Q: What does ML-r2SCAN+rVV10 give for Pb(111) (Fm3̄m)/BaF₂(111) (Fm3̄m) (remark: this method failed a lab check)?
A: The work of separation is 0.34 J/m².

Q: What does ML-r2SCAN+rVV10 give for R-3 ZnTiO3(0001) on Fdd2 PdF4(110) (remark: this method failed a lab check)?
A: The work of separation is 0.90 J/m².

Q: What does ML-r2SCAN+rVV10 give for Ca(111) (Fm3̄m)/AgAlS₂(101) (I4̄2d) (remark: this method failed a lab check)?
A: The work of separation is 1.88 J/m².

Task: estimate the ML-r2SCAN+rVV10 result for Fm-3m BaO(100) on R-3m Ba3Nb2O8(01-15) (remark: this method failed a lab check).
Answer: work of separation 0.62 J/m²